Machine-learning estimates, not calculations

L12 VRh<sub>3</sub>(100)/tetragonal ScVO<sub>4</sub>(101) interface by surrogate r2SCAN+rVV10 (remark: this method failed a lab check: work of separation) -> work of separation 1.7 J/m²
Fd-3m LuRh2(111) on Pm-3m SrMg(111) by surrogate r2SCAN+rVV10 -> work of separation 2.8 J/m²
Pm-3m VIr3(100) on P4/mmm Sr2Nb5O9(001) by surrogate r2SCAN+rVV10 -> work of separation 2.2 J/m²
K(110) on HfC(110) (rock salt structure) by surrogate r2SCAN+rVV10 (remark: this method has passed no lab check, and failed one on pairs that react) -> work of separation 1.2 J/m²